According to ML-r²SCAN, MgBeAsO4 in #82 has an effective mass of holes of 8.5 mₑ. According to ML-r²SCAN, LaCoGe(20-1) surface in #12 has a hydrogen adsorption energy calculated with the r²SCAN functional of -0.68 eV. At the ML-r²SCAN level, Er2PH2I in #164 shows an effective mass of holes of 0.33 mₑ. At the ML-r2SCAN+rVV10 with HSE06 band edges level, a Na(110) coating on KCl(001) (rock salt type) shows a Schottky barrier height for electrons of 1.28 eV. At the ML-r2SCAN with hybrid band edges level, amorphous Hf0.8Lu0.2O1.9 on GaN (remark: a learned potential made the glass; this method failed a lab check) shows a conduction band offset (CBO, Hf0.8Lu0.2O1.9 minus GaN) of 1.84 eV. According to ML-HSE06 + spin-orbit coupling, MgS/AlAs0.3125P0.6875 on GaAs(001) (remark: this method failed a lab check) has a band offset VBM(MgS) − VBM(AlAs0.3125P0.6875) of -1.97 eV. At the ML-HSE06 + spin-orbit coupling level, the Zn0.75Mg0.25Se/GaAs0.8125P0.1875 heterojunction on ZnS0.875Se0.125(001) (remark: this method failed a lab check) shows a band offset VBM(Zn0.75Mg0.25Se) − VBM(GaAs0.8125P0.1875) of -1.06 eV. According to ML-r2SCAN, quasi-harmonic to first order, Zn4In3GaAg4Au12 in #216 has a mean linear thermal expansion coefficient at room temperature from r2SCAN of 21.2 ×10⁻⁶ K⁻¹. According to ML-r2SCAN+rVV10, LiLa2Te4 in P21/m has an unscreened plasma frequency of 3.48 eV. At the ML-HSE06 level, HgRhS2F(001) surface in #129 (from the bulk band edges) shows an ionization energy of 6.34 eV. At the ML-HSE06 level, Ba2AuNSe in #123 shows a formation enthalpy of -1.11 eV/atom. According to ML-r²SCAN, Ga/Mo site exchange in MoOs4Ga3 in #123 (charge: 0) has a formation energy of a close antisite pair of 0.56 eV. According to ML-r2SCAN+rVV10, bilayer AcSe3 (remark: this method failed a lab check) has a reversible work of separation per unit interface area of 0.324 J/m². According to ML-HSE06, Zr2Pd4GaAl in #164 has a predicted energy band gap of 0.00 eV. At the ML-r2SCAN+rVV10 level, the cubic CoSb3(110)/tetragonal IrO2(100) interface, coincidence cell 2 (remark: this method failed a lab check) shows a work of separation (WoS) of 2.20 J/m². At the ML-r2SCAN+rVV10 level, amorphous Si70Hf30 oxynitride with 43% N (remark: a learned potential made the glass) shows a modulus of elasticity in tension of 140 GPa. According to ML-r²SCAN, the (010) surface of Mg7GeN6 in Ibam has an E_surf of 1.38 J/m². According to ML-HSE06, K2SiAs2 in #72 has an ε_inf of 5.53. According to ML-r²SCAN, Sr3GeO5 in P4/ncc has a formation enthalpy of -2.80 eV/atom. At the ML-r2SCAN+U level, Ca2Zn2Ga2Se7Sn2O22 in #164 shows a predicted energy band gap of 3.14 eV. According to ML-r2SCAN+rVV10, the (010) surface of KRbCd2Cl6 in Pmn21 has an E_surf of 0.36 J/m². According to ML-r2SCAN+rVV10, C7Li6N4 in #2 has a predicted energy band gap of 3.04 eV. At the ML-r²SCAN level, Ba7Mg16Zn8Ag8Rh in #147 shows a shear modulus μ of 13.4 GPa. At the ML-r2SCAN+rVV10 level, BaSrPb3S8 in #42 (remark: without LO-TO splitting) shows a top zone-centre optical mode of 369 cm⁻¹. At the ML-HSE06 level, Na5ZrAs2 in #166 shows a predicted energy band gap of 0.00 eV. According to ML-r²SCAN, NaSr4As3O12 in #14 has a formation enthalpy of -2.41 eV/atom. According to ML-r²SCAN, the point defect V_Cu^{0} in Cu3Zr3S8 in #166 (Cu-rich) has a formation energy E_f of 1.10 eV. According to ML-HSE06, CdAs2O6 in #162 has a predicted energy band gap of 4.19 eV. At the ML-r2SCAN+rVV10 level, Rb2AgVSe4 in #70 shows an electron effective mass of 4.0 mₑ. According to ML-r2SCAN with HSE06 band edges, Ge on Te's site in CaLaBiTe in R3m (in the growth that favours it most) (remark: further charges may be stable) has a formation energy (EF = Eg/2) of 0.95 eV. At the ML-r²SCAN level, the largely disordered Tl3Ni/a-Al2O3 interface (remark: a learned potential made the glass) shows an unrelaxed work of adhesion of 0.38 J/m². According to ML-r2SCAN+rVV10, Th and Sn on each other's sites in ThSnTe2 in R-3m (charge: 0) has a formation energy of a close antisite pair of 0.86 eV.